TiCd3Ga12Sn12Te2Se3 (R3m) was studied in ML-r2SCAN+rVV10 (remark: without LO-TO splitting), where its ω_max(Γ) equals 258 cm-1.
Within ML-r2SCAN+U, CaMn3O6 (#146) (remark: without LO-TO splitting) is found to have an ω_max(Γ) of 633 cm-1.
Ba3SrSi2O8 (#1) was studied in ML-r2SCAN meta-GGA (remark: without LO-TO splitting), where its ω_max(Γ) equals 945 cm-1.
SiFeMoO6 (#102) was studied in ML-r2SCAN meta-GGA (remark: without LO-TO splitting), where its ω_max(Γ) equals 867 cm-1.
Within ML-r2SCAN0, Sr3Lu4O9 (R32) (remark: without LO-TO splitting) is found to have an ω_max(Γ) of 698 cm-1.
ScTaO4 (P21/c) was studied in ML-r2SCAN meta-GGA (remark: without LO-TO splitting), where its ω_max(Γ) equals 857 cm-1.
Within ML-HSE06 hybrid DFT, C9H6IN (P21/c) (remark: without LO-TO splitting) is found to have an ω_max(Γ) of 3164 cm-1.
Within ML-r2SCAN+rVV10, ZnCuMo (#194) (remark: without LO-TO splitting) is found to have an ω_max(Γ) of 275 cm-1.
Within ML-r2SCAN meta-GGA, Ga7ScP8 (#216) (remark: without LO-TO splitting) is found to have an ω_max(Γ) of 395 cm-1.
Rb3BiCd2O6 (#12) was studied in ML-r2SCAN meta-GGA (remark: without LO-TO splitting), where its ω_max(Γ) equals 496 cm-1.
Within ML-r2SCAN meta-GGA, Ag4TeS5 (#1) (remark: without LO-TO splitting) is found to have an ω_max(Γ) of 364 cm-1.
NiMn3Br8 (R-3m) was studied in ML-r2SCAN+U+rVV10 (remark: without LO-TO splitting), where its ω_max(Γ) equals 234 cm-1.
Within ML-r2SCAN+rVV10, MgAl4GaSiP7 (#10) (remark: without LO-TO splitting) is found to have an ω_max(Γ) of 491 cm-1.
Within ML-r2SCAN+rVV10, BaNiF4 (#36) (remark: without LO-TO splitting) is found to have an ω_max(Γ) of 509 cm-1.
Within ML-r2SCAN meta-GGA, AlZn2GaCu2S6 (#47) (remark: without LO-TO splitting) is found to have an ω_max(Γ) of 444 cm-1.
Within ML-r2SCAN meta-GGA, CaPdF4 (#63) (remark: without LO-TO splitting) is found to have an ω_max(Γ) of 519 cm-1.
AgZn (Pm-3m) was studied in ML-r2SCAN meta-GGA (remark: without LO-TO splitting), where its ω_max(Γ) equals 154 cm-1.
AlCr7O12 (#146) was studied in ML-r2SCAN+U (remark: without LO-TO splitting), where its ω_max(Γ) equals 707 cm-1.
Sc3TiN4 (#221) was studied in ML-r2SCAN meta-GGA (remark: without LO-TO splitting), where its ω_max(Γ) equals 589 cm-1.
Within ML-r2SCANh, K3TaO(AsO4)2 (#62) (remark: without LO-TO splitting) is found to have an ω_max(Γ) of 998 cm-1.
Sc7GaAs2N6 (#2) was studied in ML-r2SCAN meta-GGA (remark: without LO-TO splitting), where its ω_max(Γ) equals 657 cm-1.
Within ML-r2SCAN+rVV10, ThSnCl6 (#1) (remark: without LO-TO splitting) is found to have an ω_max(Γ) of 294 cm-1.
Au2SrF8 (#2) was studied in ML-r2SCAN+rVV10 (remark: without LO-TO splitting), where its ω_max(Γ) equals 622 cm-1.
Ba4Ta2O9 (#165) was studied in ML-r2SCANh (remark: without LO-TO splitting), where its ω_max(Γ) equals 775 cm-1.